Surrogate-model predictions

crystal  space group  system  method  result
m-HfO$_2$  -  substitutional La impurity at the Hf site adjacent to a F interstitial  estimated HSE06  binding energy E$_b$ for Fermi level at the host's own trapped hole's level (positive means attraction) 1.34 eV
beta-Ga$_2$O$_3$  C2/m  substitutional N impurity at the O site adjacent to a substitutional P impurity at the Ga site  ML-HSE06  binding energy E$_b$ for E$_F$ at the CBM (positive means attraction) 0.61 eV
diamond-cubic Ge  -  C at a substitutional site adjacent to O at a substitutional site  ML-HSE06  binding energy E$_b$ for (C$_\text{Ge}$-O$_\text{Ge}$)$^{0}$ formed from C$_\text{Ge}^{0}$ + O$_\text{Ge}^{0}$ (positive means attraction) 0.82 eV
hexagonal GaN  -  substitutional Ba impurity at the Ga site adjacent to a substitutional Mg impurity at the Ga site  estimated HSE06  binding energy E$_b$ for E$_F$ at the CBM (positive means attraction) -0.35 eV
tetragonal rutile SnO$_2$  -  substitutional Ga impurity at the Sn site adjacent to a Cl interstitial  surrogate HSE06  binding energy E$_b$ for E$_F$ at the CBM (positive means attraction) 0.99 eV
beta-Si$_3$N$_4$  -  substitutional Ti impurity at the Si site adjacent to a Li interstitial  ML-estimated HSE06  binding energy E$_b$ for E$_F$ at midgap (positive means attraction) 0.29 eV
diamond cubic Si  Fd-3m  Zn on Si's site next to interstitial N  ML-estimated HSE06  binding energy E$_b$ for (Zn$_\text{Si}$-N$_\text{i}$)$^{0}$ formed from Zn$_\text{Si}^{-}$ + N$_\text{i}^{+}$ (positive means attraction) 1.55 eV
hafnon (HfSiO$_4$)  -  substitutional Ti impurity at the Hf site adjacent to a N interstitial  estimated HSE06  binding energy E$_b$ for (Ti$_\text{Hf}$-N$_\text{i}$)$^{0}$ formed from Ti$_\text{Hf}^{0}$ + N$_\text{i}^{0}$ (positive means attraction) 0.65 eV
alpha-Al$_2$O$_3$  R$\bar{3}$c  substitutional Sn impurity at the Al site adjacent to a N interstitial  surrogate HSE06  binding energy E$_b$ for (Sn$_\text{Al}$-N$_\text{i}$)$^{2-}$ formed from Sn$_\text{Al}^{-}$ + N$_\text{i}^{-}$ (positive means attraction) 0.1 eV
4H-SiC  -  Fe interstitial adjacent to a Fe interstitial  ML-HSE06  binding energy E$_b$ for (Fe$_\text{i}$-Fe$_\text{i}$)$^{+}$ formed from Fe$_\text{i}^{0}$ + Fe$_\text{i}^{+}$ (positive means attraction) 0.6 eV
h-BN  P6$_3$/mmc  substitutional F impurity at the N site adjacent to a substitutional Sn impurity at the B site  ML-predicted HSE06  binding energy E$_b$ for (F$_\text{N}$-Sn$_\text{B}$)$^{-}$ formed from F$_\text{N}^{0}$ + Sn$_\text{B}^{-}$ (positive means attraction) 3.28 eV
alpha-quartz SiO$_2$  P3$_2$21  substitutional C impurity at the Si site adjacent to a substitutional Li impurity at the Si site  ML-estimated HSE06  binding energy E$_b$ for (C$_\text{Si}$-Li$_\text{Si}$)$^{2+}$ formed from C$_\text{Si}^{+}$ + Li$_\text{Si}^{+}$ (positive means attraction) 1.22 eV
monoclinic ZrO$_2$  -  substitutional S impurity at the O site adjacent to a Be interstitial  ML-estimated HSE06  binding energy E$_b$ for (S$_\text{O}$-Be$_\text{i}$)$^{2+}$ formed from S$_\text{O}^{0}$ + Be$_\text{i}^{2+}$ (positive means attraction) 0.29 eV
zinc-blende GaAs  F-43m  P on Ga's site next to interstitial N  ML-predicted HSE06  binding energy E$_b$ for (P$_\text{Ga}$-N$_\text{i}$)$^{-}$ formed from P$_\text{Ga}^{0}$ + N$_\text{i}^{-}$ (positive means attraction) 0.93 eV
bixbyite In$_2$O$_3$  Ia$\bar{3}$  substitutional Mo impurity at the In site adjacent to a substitutional Mo impurity at the In site  surrogate HSE06  binding energy E$_b$ for (Mo$_\text{In}$-Mo$_\text{In}$)$^{5+}$ formed from Mo$_\text{In}^{2+}$ + Mo$_\text{In}^{3+}$ (positive means attraction) -1.89 eV
sinoite (Si$_2$N$_2$O)  -  substitutional Zn impurity at the Si site adjacent to a missing Si atom  estimated HSE06  binding energy E$_b$ for neutral pair from neutral constituents (positive means attraction) 2.28 eV
rutile GeO$_2$  P4$_2$/mnm  substitutional Zr impurity at the Ge site adjacent to a Be interstitial  surrogate HSE06  binding energy E$_b$ for neutral pair from neutral constituents (positive means attraction) 0.17 eV
rhombohedral LaAlO3  R-3c  Sb on La's site next to Ta on La's site  ML-estimated HSE06  binding energy E$_b$ for E$_F$ at the CBM (positive means attraction) 0.41 eV
InGaZnO4  P2/m  Ag on Zn's site next to interstitial H, an ordered alloy  ML-predicted HSE06  binding energy E$_b$ for (Ag$_\text{Zn}$-H$_\text{i}$)$^{0}$ formed from Ag$_\text{Zn}^{-}$ + H$_\text{i}^{+}$ (positive means attraction) 0.77 eV
α-SnO  P4/nmm  substitutional Sr impurity at the Sn site adjacent to a missing Sn atom  ML-predicted HSE06  binding energy E$_b$ for (Sr$_\text{Sn}$-V$_\text{Sn}$)$^{-}$ formed from Sr$_\text{Sn}^{0}$ + V$_\text{Sn}^{2-}$ + h⁺ (positive means attraction) 0.58 eV